Rough figures, taken from calculations and perturbed at random.

Result for bismuth substituted for arsenic at the interface of In0.25Ga0.75As grown on GaAs(001) (1.56×10¹⁴ per cm²), approximate hybrid DFT (HSE06) level, energy relative to the main interface site (in place of As, in the interior of GaAs): 0.0 eV.
If approximate DFT (r2SCAN) is used for interfacial Cu_i in GaP/Si(001) (1.69×10¹⁴ per cm²), the resulting energy relative to the main interface site (as an interstitial, in the interface) is 0.02 eV.
Within approximate DFT (r2SCAN), the energy relative to the main interface site (in place of In, in the second atomic layer of In0.25Ga0.75N) for Ga- or In-site Sn at the In0.25Ga0.75N-on-GaN(0001) interface (2.85×10¹⁴ per cm²) comes to 0.03 eV.
The short answer is that the approximate DFT (r2SCAN) energy relative to the main interface site (as an interstitial, in the interface) for Cu as an interstitial at the interface of In0.5Al0.5As on In0.5Ga0.5As(001) (1.44×10¹⁴ per cm²) is about 0.07 eV.
Q: What is the approximate hybrid DFT (HSE06) energy relative to the main interface site (in place of Si, in the interior of Si) for As in place of Ge or Si at the interface of Si0.5Ge0.5 on Si(001) (1.69×10¹⁴ per cm²) (remark: the alloy is an ordered stand-in)? A: -0.1 eV.
In the approximate hybrid DFT (HSE06) description of S in place of N at the interface of In0.25Ga0.75N on GaN(0001) (2.85×10¹⁴ per cm²), the energy relative to the main interface site (in place of N, in the interior of GaN) is about 0.6 eV.
Here the energy relative to the main interface site (in place of Ga, in the first atomic layer of Al0.5Ga0.5As) for Mn in place of Al or Ga at the interface of Al0.5Ga0.5As on GaAs(001) (1.56×10¹⁴ per cm²) is given by approximate DFT (r2SCAN) as about -0.01 eV.
The approximate DFT (r2SCAN) result for the energy relative to the main interface site (in place of In, in the second atomic layer of In0.5Ga0.5As) of Sn in place of Ga or In at the interface of In0.5Ga0.5As on InP(001) (1.43×10¹⁴ per cm²) is 0.0 eV.
Method: approximate DFT (r2SCAN); property: energy relative to the main interface site (as an interstitial, in the interior of GaAs); structure: interfacial Na_i in GaAs/Ge(001) (1.55×10¹⁴ per cm²); value: about 0.2 eV.
The approximate DFT (r2SCAN) data give the energy relative to the main interface site (in place of N, in the second atomic layer of GaN) for selenium substituted for nitrogen at the interface of Al0.25Ga0.75N grown on GaN(0001) (2.85×10¹⁴ per cm²) as 0.02 eV.
For Al- or Ga-site Sc at the Al0.5Ga0.5As-on-GaAs(001) interface (1.56×10¹⁴ per cm²), the approximate DFT (r2SCAN) energy relative to the main interface site (in place of Ga, in the second atomic layer of GaAs) is about 0.08 eV.
Density functional theory with approximate DFT (r2SCAN) puts the energy relative to the main interface site (in place of Ge, in the seventh atomic layer of Ge) for nitrogen occupying the germanium site at the interface of GaAs grown on (001)-oriented germanium (1.55×10¹⁴ per cm²) at about 0.39 eV.
For Al- or Ga-site Fe at the Al0.5Ga0.5As-on-GaAs(001) interface (1.56×10¹⁴ per cm²), we find the approximate hybrid DFT (HSE06) energy relative to the main interface site (in place of Ga, in the first atomic layer of Al0.5Ga0.5As) to be 0.0 eV.
As for Ga- or In-site Sn at the In0.5Ga0.5P-on-GaAs(001) interface (1.56×10¹⁴ per cm²), the energy relative to the main interface site (in place of Ga, in the interior of In0.5Ga0.5P) with approximate DFT (r2SCAN) comes out at about 0.1 eV.
The table lists the approximate DFT (r2SCAN) energy relative to the main interface site (in place of Ga, in the second atomic layer of In0.5Ga0.5As) for Ga- or In-site Ge at the In0.5Ga0.5As-on-InP(001) interface (1.43×10¹⁴ per cm²) as 0.02 eV.
In the approximate DFT (r2SCAN) description of Ga- or In-site Si at the In0.5Ga0.5As-on-InP(001) interface (1.43×10¹⁴ per cm²) (remark: another sort of site lies lower), the energy relative to the main interface site (in place of In, in the first atomic layer of InP) is 0.0 eV.
Estimated energy relative to the main interface site (in place of Si, in the interior of Si0.5Ge0.5) for Se substituting for Ge or Si at the Si0.5Ge0.5/Si(001) heterointerface (1.69×10¹⁴ per cm²) (remark: the alloy is an ordered stand-in) (approximate DFT (r2SCAN)): 0.13 eV.
Turning to the H interstitial at the interface between Ge and the Si(110) substrate (1.59×10¹⁴ per cm²), the approximate DFT (r2SCAN) energy relative to the main interface site (as an interstitial, in the interior of Si) amounts to about -0.08 eV.
